Machine-learning estimates, not calculations

Hf (0001) (P6<sub>3</sub>/mmc) with a ScB<sub>2</sub> (0001) (P6/mmm) overlayer; ML-predicted r²SCAN+rVV10; work of separation 8.5 J/m²